ML-r2SCAN gives tetragonal CaY4Ag5 (No. 123) a mean imaginary part of the interband dielectric function from 800 to 2500 nm of 28.1.

ML-r2SCAN gives Sc3RhZn8 (P3m1) a V/N of 15.5 A^3/atom.

ML-r2SCAN predicts that orthorhombic CoNi2Si6 (No. 63) has a ratio of absorption cross-section to particle volume for a small sphere suspended in water at wavelengths of 400 to 700 nm of 9.6 μm²/μm³.

ML-r²SCAN shifted to the HSE06 gap predicts that rhombohedral Ag2TiNp6O18 (No. 148) has a direct-transition absorption onset at α = 1 × 10⁴ cm⁻¹ of 2.39 eV.

ML-r2SCAN predicts that orthorhombic Cs2CdF4 (No. 62) has an energy difference between the first and second conduction bands of 0.76 eV.

ML-r2SCAN predicts that YSc3Rh2 (Pmc21) has a shear sound velocity of 1.66 km s⁻¹.

ML-r²SCAN+rVV10 gives orthorhombic YZr2Co2NiSb3 (No. 44) a minimum lattice thermal conductivity κ_min of 0.90 W/mK.

ML-r2SCAN predicts that trigonal MgPdTeO6 (No. 163) (at a temperature of 300 K) has a frequency at 50% cumulative lattice thermal conductivity of 90 cm^-1.

ML-r²SCAN+rVV10 predicts that monoclinic Ni2ZnSnTe3Se (No. 8) has a stiffness matrix element C66 of 20.4 GPa.

ML-r2SCAN predicts that tetragonal SrZnPdSi2 (No. 119) has a solar absorptance αs (opaque) of 46.9 %.

ML-r²SCAN+rVV10 predicts that Ga2Si2Te (R-3m) has an E_coh of 3.73 eV per atom.

ML-r2SCAN gives tetragonal BaMgRh (No. 129) an average acoustic velocity of 1.81 km s⁻¹.

ML-r2SCAN predicts that monoclinic Al3GaAgSn3Ge (No. 6) has a hyperbolic spectral bandwidth Δ(ħω) of 0.000 eV.

ML-r²SCAN+rVV10 predicts that orthorhombic La3HfAs4 (No. 65) has a Drude plasma energy (maximum over directions) of 3.62 eV.

ML-HSE06 with spin–orbit coupling gives Al0.3125Ga0.6875P/In0.0625Ga0.9375As on GaP(001) a predicted band gap of Al0.3125Ga0.6875P of 2.19 eV.

ML-r²SCAN+rVV10, against HSE06's band edges gives a magnesium dopant on a zinc site in tetragonal Zn4CrON4 (No. 82) a deepest defect level measured from the nearest band edge of 0.289 eV.

ML-r²SCAN+rVV10 predicts that ZrTe(10-11)/MoSe2(0001) has an interfacial dipole energy of -1.11 eV.

ML-r²SCAN shifted to the HSE06 gap with spin–orbit coupling gives trigonal Ba2Zn2O2PoSe (No. 156) a direct-transition absorption onset at α = 1 × 10⁴ cm⁻¹ of 1.89 eV.

ML-r2SCAN gives Co2GeS4 (Pnn2) a characteristic Debye temperature Θ of 367 K.

ML-r²SCAN+rVV10 and r²SCAN predicts that rhombohedral Rb4HgP2 (No. 166) has a highest polar longitudinal optical phonon frequency of 354 cm^-1.

ML-r²SCAN+rVV10 gives Ba2YInS5 (Cmc21) an energy separation ΔE to the next valence band of 0.002 eV.

ML-r2SCAN gives Ni3W13 (R-3) a density of electronic states at εF of 0.484 per eV per atom.

ML-r²SCAN+rVV10 gives monoclinic Rb7Ca3Zn2Cl17 (No. 8) an energy separation ΔE to the next valence band of 0.006 eV.

ML-r²SCAN+rVV10 predicts that the (001) surface of Cs6GaN3 (P21/m) (from the bulk band edges) has a conduction band minimum below the vacuum level of 0.47 eV.